Machine-learning estimates, not calculations

- Al2O3 (C2/m), Br migration by the vacancy mechanism, θ-phase, on O's site, paired with a vacancy of O, charge +3: estimated r²SCAN migration barrier 2.48 eV
- ferroelectric orthorhombic hafnia, complex of a Nb-on-Hf substitution and a Ta-on-Hf substitution: ML-estimated HSE E_b for E_F at midgap (positive = bound) 0.04 eV